ML-r2SCAN predicts that a (112̄0)-oriented CoIr surface in No. 187 has a work function of 4.72 eV.
ML-r2SCAN predicts that amorphous W₀.₄₉Hf₀.₂₇Ni₀.₂₄ (remark: a learned potential made the glass; the modulus is about 15% above a fully relaxed glass's) has a Young's modulus (Y) of 149 GPa.
ML-r²SCAN with hybrid band edges predicts that Ga₀.₈Al₀.₂O₁.₅ on a single-layer MoS₂ substrate (remark: a learned potential made the glass; this method failed a lab check) has a conduction band offset (barrier for electrons) of 0.47 eV.
ML-r²SCAN+rVV10 predicts that amorphous As5Ge3S87Te5 (remark: a learned potential made the glass) has a mass density ρ_m of 2.41 g/cm³.
ML-r2SCAN predicts that ScGa₅(BO₃)₆ in No. 147 has a CBM effective mass of 5.9 m_e.
ML-r2SCAN gives a (201)-oriented Sr₃MgZn₂ surface in No. 123 a work function of 2.80 eV.
ML-HSE06 gives the (5-1-43) surface of CuTiO3 in R-3 (from the bulk band edges) a VBM depth below vacuum of 7.64 eV.
an ML model of a dielectric-dependent hybrid + SOC gives β-Al1.25Ga0.75O3/β-Al0.75In0.25GaO3 on β-AlGaO3(010) (remark: this method failed a lab check) a conduction band offset (β-Al₀.₇₅In₀.₂₅GaO₃ relative to β-Al₁.₂₅Ga₀.₇₅O₃) of -0.89 eV.
ML-r²SCAN+rVV10 with HSE06 band edges gives Cmc2₁ Ge₂ON₂ (110) grown on Imma SiB₃ (110) a valence band offset (Ge₂ON₂ relative to SiB₃) of -2.16 eV.
ML-r²SCAN+rVV10 predicts that Fm-3m Rh(111) on R-3 CaPtF6(01-12) (remark: this method failed a lab check) has a separation work of 0.85 J/m2.
ML-r2SCAN predicts that Ag₁₄AuAl in No. 38 has a bare plasma frequency ω_pl of 6.95 eV.
ML-HSE06 predicts that substitutional Ru on the O site (RuO) in yttrium oxysulfide in No. 164 (remark: further charges may be stable) has a (0/-1) defect level above the top of the valence band of 2.33 eV.
ML-r²SCAN with HSE06 band edges gives In₂AsP (110) contacted by Ru₂B₃ (remark: this method failed a lab check) an electron Schottky barrier of -0.21 eV.
ML-r²SCAN with HSE06 band edges predicts that N on O's site in K2CO3 in C2/c (in the growth that favours it most) (remark: further charges may be stable) has a formation energy with the Fermi level at midgap of 1.79 eV.
ML-HSE06 gives Cs2PdAs2 in Cmcm a predicted band gap of 1.57 eV.
ML-r2SCAN predicts that Ti₁₀CoSb₅ in No. 97 has an electrical resistivity at 300 K of 116 μΩ cm.